Estimates for ideal, clean interfaces

At the estimated r2SCAN+rVV10 level, SiO2(100) [I-42d] covered by rhombohedral Ga2O3(10-11) shows a work of separation of 2.11 J/m².
According to estimated r2SCAN+rVV10, hexagonal Nb5N6(0001) covered by hexagonal Nb2AlC(0001) has a work of separation of 2.59 J/m².
At the estimated r2SCAN+rVV10 level, Fm-3m ThGe(100) on Fdd2 Y3Ge5(001) shows a work of separation of 1.54 J/m².
At the estimated r2SCAN+rVV10 level, orthorhombic LaRhO3(001) covered by rhombohedral InF3(01-12) shows a work of separation of 1.78 J/m².
At the estimated r2SCAN+rVV10 level, rhombohedral CsICl2(11-20) covered by cubic V3Ge(110) (remark: this method failed a lab check: work of separation) shows a work of separation of 2.19 J/m².
At the estimated r2SCAN+rVV10 level, the interface between Ga(010) and TaN-terminated Ta2N(10−11) (remark: this method has passed no lab check, and failed one on pairs that react) shows a work of separation of 2.31 J/m².
At the estimated r2SCAN+rVV10 level, orthorhombic Ge2ON2(110) covered by cubic TbZn(110) (remark: this method failed a lab check: work of separation) shows a work of separation of 2.97 J/m².
At the estimated r2SCAN+rVV10 level, tetragonal PbTiO3(100) covered by cubic Ir3Ge7(110) (remark: this method failed a lab check: work of separation) shows a work of separation of 1.15 J/m².